{"formula": "Tb4N2O3", "sg": "C2/m", "case": "N and O on each other's sites, charge: 0", "xc": "ML-DFT-r2SCAN", "close anti-site pair energy [eV]": 0.1}
{"formula": "C13H13BrN2O2", "sg": "P21", "xc": "ML-r2SCAN+rVV10, without spin-orbit coupling, over all directions", "CBM effective mass [m₀]": 7}
{"formula": "amorphous S11Se89", "xc": "ML-r2SCAN+rVV10", "remark": "a learned potential made the glass", "density ρ [g/cm³]": 4.0}
{"formula": "Rb2Li2Th4BiS12", "sg": "P-1", "xc": "ML-DFT-r2SCAN", "CBM effective mass [m₀]": 3}
{"formula": "Mg2ZnTe3", "sg": "Cc", "case": "Li incorporated on the Mg sublattice", "xc": "ML-r2SCAN+rVV10 with HSE06 band edges", "remark": "further charges may be stable", "acceptor ionization energy (0/-) [eV]": 0.4}
{"formula": "YZn12 on H-terminated diamond(110)", "xc": "ML-DFT-r2SCAN", "interface energy [J/m2]": 0.2}
{"formula": "Sc3Ir4Zn", "sg": "P4/mmm", "xc": "ML-DFT-r2SCAN", "modulus of elasticity in shear [GPa]": 87}
{"formula": "Lu3FeO6", "sg": "R-3", "case": "O vacancy", "xc": "ML-r2SCAN with HSE06 band edges", "remark": "further charges may be stable", "acceptor ionization energy (0/-) [eV]": 3.8}
{"formula": "c-BN(100)/tetragonal GeO2(100) interface", "xc": "ML-r2SCAN+rVV10", "remark": "this method failed a lab check", "work of interfacial separation [J/m2]": 3.0}
{"formula": "ScDy3N", "sg": "P6222", "case": "(10-10) facet", "xc": "ML-DFT-r2SCAN", "vacuum work function [eV]": 3.1}
{"formula": "glassy gallium yttrium aluminum oxynitride (Ga0.55Y0.31Al0.14O0.782N0.479)", "xc": "an ML model of a learned potential", "density ρ [g/cm³]": 4.5}
{"formula": "Mn5Fe28Co5Ru42", "sg": "P63mc", "xc": "ML-DFT-r2SCAN", "predicted band gap Eg [eV]": 0.0}
{"formula": "TiAl(101) on LaPO4(010) (monazite structure)", "xc": "ML-r2SCAN+rVV10 with HSE06 band edges", "barrier height ΦBn [eV]": 2.8}
{"formula": "Cs2K2Ru2O3(PO4)2", "sg": "R32", "xc": "ML-DFT-HSE06", "formation energy from the elements [eV atom⁻¹]": -1.9}
{"formula": "Pd2Ga on InAlAs2(001)", "xc": "ML-DFT-r2SCAN", "interface energy [J/m2]": 0.8}
{"formula": "Hf3Zr4Pt14Rh6", "sg": "Imm2", "xc": "ML-DFT-r2SCAN", "intrinsic resistivity at 300 K [uOhm cm]": 28}
{"formula": "YHf2Bi3Te4O18", "sg": "Pmmn", "xc": "ML-DFT-r2SCAN", "bulk modulus B0 [GPa]": 78}
{"formula": "amorphous Si13Te48Se39", "xc": "ML-r2SCAN+rVV10", "remark": "a learned potential made the glass", "density ρ [g/cm³]": 4.7}
{"formula": "V6OsSi", "sg": "Pm-3", "case": "(201) facet", "xc": "ML-DFT-r2SCAN", "vacuum work function [eV]": 4.4}
{"formula": "Na3Pb2NpS6", "sg": "C2/m", "xc": "ML-r2SCAN+rVV10", "hole effective mass [m₀]": 1.6}
{"formula": "amorphous La0.6Si0.4O1.46N0.16 on monolayer MoS2", "xc": "ML-r2SCAN with hybrid band edges", "remark": "a learned potential made the glass; this method failed a lab check", "conduction-band offset (insulator minus the semiconductor) [eV]": 3.4}
{"formula": "AlAsP (P fraction 0.5625)/InAlP (In fraction 0.5) heterojunction, strained to GaAs (110)", "xc": "ML-HSE06 with spin–orbit coupling", "remark": "this method failed a lab check", "valence-band offset (first layer minus the second layer) [eV]": 0.0}
{"formula": "amorphous SiO2/Hf3Lu interface", "xc": "ML-DFT-r2SCAN", "remark": "a learned potential made the glass", "ideal work of separation with unrelaxed surfaces [J/m2]": 3.3}
{"formula": "Pm-3m CoGa(110) on Fm-3m HoN(100)", "xc": "ML-r2SCAN+rVV10 with HSE06 band edges", "remark": "this method failed a lab check; 4f levels left out", "barrier height ΦBn [eV]": 0.0}